Learned estimates of DFT results for known or invented materials

formula  symmetry  case  theory  remark  result
Pm-3m SrTl(110)/P6<sub>3</sub>mc AlN(11-20) stack  -  -  ML-r2SCAN+rVV10 with HSE06 band edges  this method failed a lab check  Schottky barrier to the conduction band 2.61 eV
Ir<sub>7</sub>O<sub>19</sub>SrTi<sub>2</sub>V<sub>2</sub>  P1  -  ML-r2SCAN+U  -  heat of formation -1.75 eV per atom
Sb(0001) on YAlO3(100) (orthorhombic perovskite structure)  -  -  ML-r2SCAN+rVV10 with HSE06 band edges  -  Schottky barrier to the conduction band 3.80 eV
Ba<sub>3</sub>PmS<sub>5</sub>  I4/mcm  -  ML-r2SCAN+rVV10  -  heat of formation -2.24 eV per atom
AsBaCoF<sub>12</sub>Mn<sub>3</sub>  P-1  -  ML-r2SCAN+U and HSE06  -  static dielectric constant 9.9
As<sub>4</sub>Co<sub>2</sub>Ge<sub>6</sub>Li<sub>3</sub>(211) slab  P4<sub>2</sub>/mcm  -  ML-r2SCAN+rVV10  -  electron work function 4.27 eV
Al<sub>2</sub>BaGe<sub>2</sub>  P-3m1  aluminum hopping between interstitial positions, path: the easiest  ML-r2SCAN on a learned potential's paths  -  diffusion barrier 0.85 eV
Ti<sub>2</sub>In<sub>5</sub>/AlN(0001) Schottky contact  -  -  ML-DFT-r2SCAN  -  areal energy density of the interface 1.76 J m⁻²
amorphous SiO<sub>2</sub>/HfO<sub>2</sub> with a mixed-oxide dipole layer (75% Ce, 25% In)  -  -  ML-DFT-r2SCAN  a learned potential made the glass; this method failed a lab check; the HfO2 is largely crystalline  ΔV<sub>th</sub> -0.422 V
Cl<sub>2</sub>Cu<sub>2</sub>IRb  P2<sub>1</sub>/m  -  ML-r2SCAN+rVV10  -  m<sub>e</sub>* 0.40 m_0
AuIn<sub>4</sub>Pt(114) slab  P4/mmm  -  ML-RPBE  -  *OH adsorption energy ΔE from RPBE 0.14 eV
Mg<sub>6</sub>S<sub>5</sub>Se  C2/m  antimony on the selenium site (SbSe)  ML-r2SCAN+rVV10 with HSE06 band edges  further charges may be stable  (+1/0) thermodynamic transition level above the valence band edge 1.19 eV
GeNa<sub>4</sub>S<sub>8</sub>SnZn<sub>2</sub>  P1  vacancy on the germanium sublattice (VGe)  ML-DFT-HSE06  further charges may be stable  (0/-1) thermodynamic transition level above the valence band edge 2.40 eV
bilayer ZnAl<sub>2</sub>Se<sub>4</sub> (space group 160)  -  -  ML-r2SCAN+rVV10  this method failed a lab check  separation work 0.323 J m⁻²
O<sub>9</sub>U<sub>2</sub>Y<sub>2</sub>  P2<sub>1</sub>/c  -  ML-DFT-r2SCAN  without LO-TO splitting  ω<sub>max</sub>(Γ) 784 cm⁻¹
BiO<sub>6</sub>SbY<sub>2</sub>  R3  -  ML-DFT-r2SCAN  -  static dielectric constant 18.6
As<sub>2</sub>Pd<sub>3</sub>S<sub>7</sub>Sc<sub>2</sub>Se<sub>2</sub>  P1  -  ML-r2SCAN+D4  -  shear modulus G 21.9 GPa
Be<sub>2</sub>O<sub>9</sub>SnTa<sub>2</sub>(13-41) slab  R-3c  -  ML-DFT-r2SCAN  -  VBM depth below vacuum 7.35 eV
In<sub>2</sub>Ni<sub>8</sub>Pt  C2/m  -  ML-DFT-r2SCAN  -  Drude plasma frequency 3.93 eV
BiCeS<sub>3</sub>  P2<sub>1</sub>/m  -  ML-DFT-HSE06  -  high-frequency relative permittivity 7.89
interface between Hf<sub>0.8</sub>Tm<sub>0.2</sub>O<sub>1.9</sub> and 3C-SiC  -  -  ML-r2SCAN with hybrid band edges  a learned potential made the glass; this method failed a lab check; 4f levels left out  conduction band discontinuity (Hf<sub>0.8</sub>Tm<sub>0.2</sub>O<sub>1.9</sub> minus 3C-SiC) 2.58 eV
B<sub>4</sub>N<sub>4</sub>O<sub>2</sub>Ti  P-1  -  ML-DFT-r2SCAN  without LO-TO splitting  ω<sub>max</sub>(Γ) 1406 cm⁻¹
Fm-3m Cu(100)/P6<sub>3</sub>/mmc BaAgSb(0001) stack  -  -  ML-r2SCAN+rVV10 with HSE06 band edges  this method failed a lab check  Schottky barrier to the conduction band 0.78 eV
Cs8Li7Tl7I2Cl26  P21/c  -  ML-r2SCAN+rVV10  -  estimated E<sub>g</sub> 1.20 eV